Predictions of a model fitted to DFT:

At the ML-r²SCAN level, rhodium in ruthenium at 400 K shows a free energy of grain boundary segregation of -0.20 eV. At the ML-HSE level, interstitial H in Cu6TaNbSe8 (space group F-43m) (remark: further charges may be stable) shows a (0/1-) level relative to the valence band maximum of 1.47 eV. According to ML-r2SCAN+rVV10 and HSE06, Rb2CoTe2 (space group R-3m) has a low-frequency dielectric constant of 7.3. At the ML-r²SCAN level, the PtNa₂TeO₆(101̄0) surface (space group P3̄1c) shows a specific surface energy of 1.12 J m-2.